orthorhombic Co<sub>3</sub>W<sub>3</sub>Mo<sub>2</sub> [Immm] | ML-DFT (r2SCAN) | resistivity times mean free path along best axis: 9.5 ×10⁻¹⁶ Ω m²
V2NiPd6 [Fmmm] | ML-DFT (r2SCAN) | resistivity times mean free path along best axis: 11.5 ×10⁻¹⁶ Ω m²
tetragonal PdSc<sub>5</sub>Au<sub>4</sub> [P4/mmm] | ML-DFT (r2SCAN) | resistivity times mean free path along best axis: 9.5 ×10⁻¹⁶ Ω m²
tetragonal SrCu<sub>9</sub>Te<sub>4</sub> [I4/mcm] | ML-DFT (r2SCAN) | resistivity times mean free path along best axis: 28.1 ×10⁻¹⁶ Ω m²
hexagonal Ta<sub>4</sub>BiAlB<sub>2</sub> [P-6m2] | ML-DFT (r2SCAN) | resistivity times mean free path along best axis: 15.4 ×10⁻¹⁶ Ω m²
Sr2MgO3F [I4mm] | ML-r²SCAN+U | resistivity times mean free path along best axis: 36.4 ×10⁻¹⁶ Ω m²
Ge9Rh20Au8C3 [Cmmm] | ML-DFT (r2SCAN) | resistivity times mean free path along best axis: 14.2 ×10⁻¹⁶ Ω m²
hexagonal La<sub>2</sub>YGa<sub>3</sub>Ni [P6<sub>3</sub>mc] | ML-DFT (r2SCAN) | resistivity times mean free path along best axis: 24.0 ×10⁻¹⁶ Ω m²
Mg6CoAg2 [P-62m] | ML-DFT (r2SCAN) | resistivity times mean free path along best axis: 14.9 ×10⁻¹⁶ Ω m²
tetragonal TbZr<sub>3</sub>Rh<sub>2</sub> [P4mm] | ML-DFT (r2SCAN) | resistivity times mean free path along best axis: 12.2 ×10⁻¹⁶ Ω m²
Sr3Zn7Ga4 [C2/m] | ML-DFT (r2SCAN) | resistivity times mean free path along best axis: 14.8 ×10⁻¹⁶ Ω m²
rhombohedral FeP<sub>6</sub>S<sub>7</sub>N<sub>9</sub> [R-3m] | ML-DFT (r2SCAN) | resistivity times mean free path along best axis: 198 ×10⁻¹⁶ Ω m²
tetragonal MgWGa<sub>6</sub> [P4/mmm] | ML-DFT (r2SCAN) | resistivity times mean free path along best axis: 16.3 ×10⁻¹⁶ Ω m²
TiNi4Ag2 [Cmmm] | ML-DFT (r2SCAN) | resistivity times mean free path along best axis: 10.2 ×10⁻¹⁶ Ω m²
Pd3B [P21212] | ML-DFT (r2SCAN) | resistivity times mean free path along best axis: 12.1 ×10⁻¹⁶ Ω m²
rhombohedral EuHf<sub>4</sub>Mn<sub>6</sub>Si<sub>4</sub> [R-3m] | ML-DFT (r2SCAN) | resistivity times mean free path along best axis: 24.4 ×10⁻¹⁶ Ω m²